Machine-learning estimates, not calculations

ML-estimated HSE06 run on sinoite (Si2N2O), Co_i-K_i pair finished: binding energy (energy released on pairing) for (Co_i–K_i)²⁻ formed from Co_i⁻ + K_i⁻ = -0.04 eV
surrogate HSE06 run on rock-salt MgO, C_i-K_i pair finished: binding energy (energy released on pairing) for (C_i–K_i)⁵⁺ formed from C_i⁴⁺ + K_i⁺ = -1.24 eV
estimated HSE06 run on beta-Ga2O3, P_Ga-Ti_Ga pair finished: binding energy (energy released on pairing) for (P_Ga–Ti_Ga)³⁺ formed from P_Ga²⁺ + Ti_Ga⁺ = -0.5 eV
ML-estimated HSE06 run on 2H-MoS2 [P63/mmc], interstitial C next to interstitial Na finished: binding energy (energy released on pairing) for (C_i–Na_i)³⁺ formed from C_i²⁺ + Na_i⁺ = -0.48 eV
ML-estimated HSE06 run on monoclinic HfO2 [P21/c], interstitial F next to interstitial Li finished: binding energy (energy released on pairing) for (F_i–Li_i)²⁻ formed from F_i⁻ + Li_i⁻ = 0.16 eV
estimated HSE06 run on zinc-blende GaAs [F-43m], Sn_Ga-Ta_Ga pair finished: binding energy (energy released on pairing) for neutral pair from neutral constituents = 0.09 eV
ML-HSE06 run on zinc-blende ZnSe [F-43m], interstitial F next to interstitial Li finished: binding energy (energy released on pairing) for (F_i–Li_i)⁰ formed from F_i⁻ + Li_i⁺ = 0.63 eV
ML-estimated HSE06 run on cubic Sc2O3 [Ia-3], N_O-Fe_i pair finished: binding energy (energy released on pairing) for (N_O–Fe_i)⁻ formed from N_O⁻ + Fe_i⁰ = 0.34 eV